Surrogate-model predictions

formula & method & remark & interfacial work of separation [J/m2] \\
\hline
film of barium orthoplumbate (001) on TcP3 (100) & estimated r2SCAN+rVV10 & - & 0.54 \\
film of zirconium monotelluride (10-10) on molybdenum (110) & estimated r2SCAN+rVV10 & - & 1.96 \\
film of bcc tungsten (110) on zinc chromite (100) & estimated r2SCAN+rVV10 & this method failed a lab check: work of separation & 2.81 \\
film of magnesium bromide (0001) on calcium tungstate (112) & estimated r2SCAN+rVV10 & - & 0.23 \\
film of tantalum hemicarbide (01-11) on LaPd3 (110) & estimated r2SCAN+rVV10 & - & 3.2 \\
film of tetragonal molybdenum dioxide (101) on Zn2PN3 (100) & estimated r2SCAN+rVV10 & this method failed a lab check: work of separation & 2.14 \\
film of praseodymium scandate (100) on nickel ferrite (100) [spinel (110)] & estimated r2SCAN+rVV10 & - & 2.72 \\
film of niobium phosphide (101) on indium monoselenide (0001) [P63/mmc] & estimated r2SCAN+rVV10 & this method failed a lab check: work of separation & 0.67 \\
film of YRh2 (111) on Cu3Al (100) & estimated r2SCAN+rVV10 & - & 3.18 \\
film of Mo3B2 (110) on hafnium tritelluride (001) & estimated r2SCAN+rVV10 & - & 1.97 \\
film of Pd13Te3 (100) on ruthenium dioxide (110) & estimated r2SCAN+rVV10 & - & 2.05 \\
Fm-3m Rb2Se(111) on Fdd2 PtF4(100) & estimated r2SCAN+rVV10 & - & 1.87 \\
I41/amd WB(001) on Im-3m Ta(100) & estimated r2SCAN+rVV10 & - & 5.02 \\
P63/mmc Dy(10-10) on Ima2 Ca2Ga2O5(010) & estimated r2SCAN+rVV10 & this method failed a lab check: work of separation & 3.02 \\
film of cadmium (0001) on holmium arsenide (100) & estimated r2SCAN+rVV10 & - & 0.91 \\
film of Cr3C (010) on PdCoO2 (01-12) & estimated r2SCAN+rVV10 & - & 4.27 \\
film of titanium disilicide (111) [Fddd] on nickel antimonide (10-10) & estimated r2SCAN+rVV10 & - & 1.77 \\
film of Ho2O2Se (01-11) on thulium oxysulfide (01-11) & estimated r2SCAN+rVV10 & - & 1.57 \\
film of iron (110) on Rb2PtS2 (011) & estimated r2SCAN+rVV10 & this method failed a lab check: work of separation & 0.46 \\
film of ScRh3 (100) on tungsten carbide (10-10) & estimated r2SCAN+rVV10 & - & 4.94 \\
I4/mcm Nb5Si3(110) on Fm-3m RbI(110) & estimated r2SCAN+rVV10 & this method failed a lab check: work of separation & 0.97 \\
I4/mcm Nb5Ge3(110) on F-43m AgI(110) & estimated r2SCAN+rVV10 & this method failed a lab check: work of separation & 1.69 \\
P21/c Pt5Se4(001) on P4/mmm FePt(101) & estimated r2SCAN+rVV10 & - & 1.95 \\
film of titanium disilicide (010) [Fddd] on ilmenite-type calcium stannate (01-12) & estimated r2SCAN+rVV10 & this method failed a lab check: work of separation & 1.81 \\